amorphous Si56Y38Sc6 oxynitride with 27% N by an ML model of a learned potential → mass density 3.80 g/cm^3
amorphous Si75Sc20Ta5 oxynitride with 18% N by an ML model of a learned potential → mass density 2.94 g/cm^3
amorphous Si77Al15Ta8 oxynitride with 27% N by an ML model of a learned potential → mass density 3.06 g/cm^3
amorphous Al45Sc35Zn20 oxide by an ML model of a learned potential → mass density 3.52 g/cm^3
a-Sr21.3Si19.6O56.1N3 by an ML model of a learned potential → mass density 3.65 g/cm^3
amorphous germanium-antimony-selenium (26 at.% Ge, 14 at.% Sb and 60 at.% Se) by an ML model of a learned potential → mass density 4.60 g/cm^3
amorphous gallium-germanium-tellurium-selenium (13 at.% Ga, 17 at.% Ge, 33 at.% Te and 37 at.% Se) by an ML model of a learned potential → mass density 4.83 g/cm^3
amorphous Si11As16Se73 by an ML model of a learned potential → mass density 3.81 g/cm^3
a-Ta25.7Y6.4O55.6N12.2 by an ML model of a learned potential → mass density 6.09 g/cm^3
amorphous Ta36Ga34Mg21Sr9 oxide by an ML model of a learned potential → mass density 5.59 g/cm^3
amorphous Al55Sb30Sc15 oxide by an ML model of a learned potential → mass density 3.79 g/cm^3
amorphous Si85Al15 oxynitride with 40% N by an ML model of a learned potential → mass density 2.68 g/cm^3
amorphous S63Mg37 oxynitride with 40% N by an ML model of a learned potential → mass density 3.19 g/cm^3
a-Ga28.8Y11.8O56.4N3 by an ML model of a learned potential → mass density 4.57 g/cm^3
a-Al-Si-Y-O (cation ratio Al:Si:Y = 45:38:17) by an ML model of a learned potential → mass density 3.04 g/cm^3
amorphous Mg40Al28Ta25Si7 oxide by an ML model of a learned potential → mass density 4.68 g/cm^3